# Properties predicted by machine learning for possibly hypothetical materials (not calculations)

| crystal | space group | system | functional | remark | result |
|---|---|---|---|---|---|
| cubic CdSe(100) covered by cubic MgPd(110) | - | - | ML-r2SCAN+rVV10 with HSE06 band edges | this method failed a lab check | electron barrier 0.09 eV |
| Ni3Al–a-ZrO2 interface | - | - | ML-DFT-r2SCAN | a learned potential made the glass; this method failed a lab check | effective work function 4.17 eV |
| film of orthorhombic Ca2SnO4(101) on monoclinic As2Te3(001) | - | - | ML-r2SCAN+rVV10 | this method failed a lab check | work of separation 0.68 J/m² |
| Na2HgS2 | C2/m | - | ML-DFT-r2SCAN | - | hole mass 1.73 m_e |
| FrTlSnS3 | C2 | - | ML-DFT-r2SCAN | - | mean lattice thermal conductivity with one isotope of each element at 300 K by the Boltzmann equation in r2SCAN 0.39 W/(m K) |
| amorphous 88.2HfO2–9.2MgO–2.6La2O3 (mol%) | - | - | ML-r2SCAN+rVV10 | a learned potential made the glass | formation energy -3.69 eV/atom |
| SnGeO4 | I4_1md | Ga_Sn center, at the defect's most favorable μ limit | ML-r2SCAN with HSE06 band edges | further charges may be stable | formation energy with Fermi level in mid gap 0.92 eV |
| CuAl3O5 | I4_1/acd | (0 0 1) slab | ML-DFT-r2SCAN | - | ionization energy 4.81 eV |